# Learned estimates of DFT results for real and hypothetical materials (not calculations)

With an ML model of a dielectric-dependent hybrid + SOC, we obtain for the β-Al1.5Ga0.5O3/β-Ga2O3 heterojunction, coherently strained to (010)-oriented β-Al0.25In0.25Ga1.5O3 (remark: this method failed a lab check) a CBO (second layer − the first layer) of -1.43 eV.
Calculations on Tb0.5Zr0.5O1.07N0.46 on top of 1L-MoSe2 with ML-r2SCAN with hybrid band edges (remark: a learned potential made the glass; this method failed a lab check; 4f levels left out) yield a conduction band offset (CBO, the insulator relative to the semiconductor) of 2.17 eV.